Formula & Theory & Remark & Unrelaxed W$_{sep}$ [J m-2] \\
\hline
crystalline Rh3Hf on amorphous ZrO2 with 2 O/nm² between them & ML-r²SCAN & a learned potential made the glass & 3.7 \\
film of YZr on amorphous HfO$_2$ & ML-r²SCAN & a learned potential made the glass & 3.6 \\
film of Y$_3$Ir on amorphous Al$_2$O$_3$ & ML-r²SCAN & a learned potential made the glass & 3.2 \\
film of crystalline Ti$_3$MoN$_4$ on amorphous HfO$_2$ & ML-r²SCAN & a learned potential made the glass & 1.9 \\